Estimated by a model fitted to DFT

surrogate HSE06 gives a single Li atom replacing Hf and C occupying one O site side by side in monoclinic HfO2 a E_B (neutral) of 8.03 eV.
ML-predicted HSE06 gives a complex of Li on the Al site and an O atom at an interstitial site in α-Al2O3 an energy lowering upon pairing, Li_Al(-2) + O_i(-2) → Li_Al–O_i(-4) of -0.89 eV.
surrogate HSE06 predicts that substitutional Ba on the La site next to Hf substituting for La in rhombohedral LaAlO3 [R-3c] has a neutral complex dissociation energy of 4.81 eV.
estimated HSE06 gives a nearest-neighbor pair of Sn on the Si site and Pd substituting for Si in diamond cubic Si [Fd-3m] a neutral complex dissociation energy of 0.24 eV.
surrogate HSE06 predicts that a complex of a Fe_W substitution and Fe in place of one W atom in 2H-WS2 [P63/mmc] has a binding energy at E_F = mid-gap of 0.2 eV.
surrogate HSE06 predicts that a complex of Nb in place of one Al atom and a N_i interstitial in wurtzite AlN has a binding energy of the pair in charge state -2 of 2.34 eV.
ML-predicted hybrid DFT (HSE06) predicts that a vanadium interstitial complexed with a beryllium interstitial in zincite (ZnO) has an E$_{bind}$ (neutral pair from neutral constituents, positive if bound) of -0.06 eV.
ML-HSE06 gives P occupying one Ga site and the La_In substitutional defect side by side in CuAu-I ordered InGaAs2 [P-4m2] (an ordered alloy) a binding energy for E_F pinned at the conduction band's bottom of 0.24 eV.
ML-predicted HSE06 predicts that Na on the Hf sublattice with the Y_Hf substitutional defect as its nearest neighbour in HfZrO4 [Pc] (an ordered alloy) has a neutral-state association energy of 0.78 eV.
ML-HSE06 predicts that C on S's site next to La on Mo's site in molybdenite (MoS2) [P63/mmc] has a pair binding energy for a Fermi level at mid-gap of 0.58 eV.
ML-estimated HSE06 gives the Cd_Ga-Li_Ga complex in β-Ga2O3 [C2/m] a charge-conserving binding energy for Cd_Ga(-1) + Li_Ga(0) → Cd_Ga–Li_Ga(-1) of 0.47 eV.
ML-HSE06 gives the 1NN complex of Sr occupying one Zr site with Ta at a site normally held by Zr in monoclinic ZrO2 a complex binding energy, Sr_Zr(0) + Ta_Zr(+1) → Sr_Zr–Ta_Zr(+1) of 0.13 eV.
ML-estimated HSE06 gives a nearest-neighbor pair of a S atom occupying an O site and a Li atom occupying a Ge site in rutile GeO2 a binding energy of the complex formed via Li_Ge(0) + S_O(+2) → Li_Ge–S_O(+2) of 5.37 eV.
ML-estimated HSE06 predicts that the Lu-on-Ga substitution and La on the Ga sublattice on neighbouring sites in zinc-blende GaAs has a neutral binding energy of -0.04 eV.
estimated HSE06 gives Na at a Si site next to an O_i interstitial in β-Si3N4 a binding energy (positive if they attract) (between neutral defects) of 1.79 eV.
ML-estimated HSE06 gives a complex of a Fe interstitial and a Mn interstitial in zinc-blende SiGe (an ordered alloy) a binding energy (positive if they attract) (Fermi level at the conduction band's bottom) of 0.47 eV.
surrogate HSE06 predicts that Mg substituting for Ge next to an O interstitial in diamond-cubic Ge [Fd-3m] has a charge-neutral pair binding energy of 0.51 eV.
ML-estimated HSE06 gives the Ga_Zn-Mg_In pair in InGaZnO4 [P2/m] (an ordered alloy) a fixed-charge binding energy (q = 0) of 0.35 eV.
estimated HSE06 predicts that K on the C sublattice in the first coordination shell of an empty C lattice site in diamond has a binding energy (positive if they attract) (K_C(-1) + v_C(0) → K_C–v_C(-1)) of 10.19 eV.
ML-HSE06 gives Li at an interstitial site as a nearest neighbour of As occupying one Si site in α-quartz SiO2 a binding energy of the -2 complex of 0.74 eV.
ML-estimated HSE06 gives the nearest-neighbour configuration of I at a site normally held by Si and an interstitial H atom in 4H-SiC a binding energy (positive if they attract) (I_Si(+1) + H_i(+1) → I_Si–H_i(+2)) of 1.27 eV.
ML-estimated HSE06 gives a complex of a Ba atom occupying a Si site and a Mg atom occupying a Si site in orthorhombic Si2N2O a neutral complex dissociation energy of 2.38 eV.
ML-estimated HSE06 predicts that an interstitial F atom next to Re occupying one Al site in zinc-blende AlAs has a stabilization energy of the pair in Re_Al(+2) + F_i(-1) → Re_Al–F_i(+1) of 1.01 eV.
surrogate HSE06 predicts that substitutional Na on the Ga sublattice beside a Fe atom occupying a Ga site in wurtzite GaN has an association energy for Fe_Ga(0) + Na_Ga(-2) → Fe_Ga–Na_Ga(-2) of 0.13 eV.